Q: What does ML-r²SCAN+rVV10 give for the (101) face of RaAg2SnSe4 (#121) (from the bulk band edges)?
A: The ionization potential is 3.55 eV.

Q: What does ML-HSE06 give for the (11-1) face of Cs6Fe3MoO9 (#12) (from the bulk band edges)?
A: The ionization potential is 2.50 eV.

Q: What does ML-r²SCAN+rVV10 give for the (100) face of C12H18BrNO3 (#4) (from the bulk band edges)?
A: The ionization potential is 5.55 eV.

Task: estimate the ML-HSE06 result for the (11-3) surface of Ba2MnTiS6 (R-3m) (from the bulk band edges).
Answer: ionization potential 5.47 eV

Q: What does ML-HSE06 give for the (112) face of AsBO4 (#141) (from the bulk band edges)?
A: The ionization potential is 9.95 eV.

Task: estimate the ML-HSE06 result for the (011) face of LuAlO2F2 (#15) (from the bulk band edges).
Answer: ionization potential 8.48 eV

Task: estimate the ML-HSE06 result for the (211) face of SmCuTeS (#61) (from the bulk band edges) (remark: 4f levels left out).
Answer: ionization potential 5.00 eV

Q: What does ML-HSE06 give for the (100) face of CoFe(PO4)2 (#11) (from the bulk band edges)?
A: The ionization potential is 9.60 eV.

Q: What does ML-r2SCAN give for the (121) face of Al2GeS4 (#62) (from the bulk band edges)?
A: The ionization potential is 6.15 eV.

Task: estimate the ML-HSE06 result for the (0001) face of TlLaS2 (#166) (from the bulk band edges).
Answer: ionization potential 4.57 eV

Task: estimate the ML-HSE06 result for the (010) face of TcWO4 (#13) (from the bulk band edges).
Answer: ionization potential 5.96 eV

Task: estimate the ML-r2SCAN result for the (11-20) face of Gd3WS6(BS3) (#173) (from the bulk band edges).
Answer: ionization potential 5.40 eV

Task: estimate the ML-r2SCAN result for the (010) surface of ScInF4 (C2/c) (from the bulk band edges).
Answer: ionization potential 5.16 eV

Task: estimate the ML-r2SCAN result for the (015) face of BaScF5 (#71) (from the bulk band edges).
Answer: ionization potential 8.97 eV

Q: What does ML-r2SCAN give for the (100) face of BaPbLa2Ga2O8 (#4) (from the bulk band edges)?
A: The ionization potential is 5.31 eV.

Q: What does ML-HSE06 give for the (010) face of AgCd2AlS4 (#8) (from the bulk band edges)?
A: The ionization potential is 6.22 eV.

Q: What does ML-r2SCAN give for the (001) face of ordered Hf0.75Zr0.25O2 (#111) (from the bulk band edges)?
A: The ionization potential is 8.36 eV.

Q: What does ML-r2SCAN give for the (11-21) surface of Ba3V6O6N8 (P-3) (from the bulk band edges)?
A: The ionization potential is 5.50 eV.

Q: What does ML-HSE06 give for the (011) face of Tm2CuO4 (#74) (from the bulk band edges) (remark: 4f levels left out)?
A: The ionization potential is 5.96 eV.

Q: What does ML-r²SCAN+rVV10 give for the (101) face of Bi3SbTe6 (#11) (from the bulk band edges)?
A: The ionization potential is 5.15 eV.

Task: estimate the ML-r2SCAN result for the (100) face of ScTaO4 (scandium tantalate) (#13) (from the bulk band edges).
Answer: ionization potential 7.13 eV

Task: estimate the ML-r2SCAN result for the (102) surface of Cu(OH)F (Pnma) (from the bulk band edges).
Answer: ionization potential 6.32 eV

Task: estimate the ML-HSE06 result for the (001) face of Y2CrN4 (#62) (from the bulk band edges).
Answer: ionization potential 5.29 eV

Task: estimate the ML-HSE06 result for the (110) surface of RaYCuSe3 (Cmcm) (from the bulk band edges).
Answer: ionization potential 4.79 eV

Q: What does ML-r2SCAN give for the (11-1) face of Ba2GaO3 (#1) (from the bulk band edges)?
A: The ionization potential is 2.55 eV.

Q: What does ML-HSE06 give for the (22-1) face of TcAs4P4Ru (#9) (from the bulk band edges)?
A: The ionization potential is 5.42 eV.

Q: What does ML-HSE06 give for the (110) face of BeCaZn2Se4 (#121) (from the bulk band edges)?
A: The ionization potential is 5.97 eV.

Q: What does ML-HSE06 give for the (1-10) face of TlYbZnCl7 (#2) (from the bulk band edges)?
A: The ionization potential is 7.31 eV.

Task: estimate the ML-HSE06 result for the (0001) face of K7Ba3Lu7Se18 (#188) (from the bulk band edges).
Answer: ionization potential 2.01 eV

Task: estimate the ML-r²SCAN+U result for the (20-1) face of ordered Mo0.25W0.75O3 (#1) (from the bulk band edges).
Answer: ionization potential 8.89 eV

Q: What does ML-HSE06 give for the (10-14) surface of Ba2NCl (R-3m) (from the bulk band edges)?
A: The ionization potential is 2.91 eV.

Task: estimate the ML-r²SCAN+rVV10 result for the (102) face of ZnGa2SnAs4 (#121) (from the bulk band edges).
Answer: ionization potential 5.05 eV